{"compound": "amorphous As55Mg45 oxynitride with 9% N", "method": "ML-r2SCAN meta-GGA", "remark": "a learned potential made the glass", "predicted bandgap energy with band tails included [eV]": 3.08}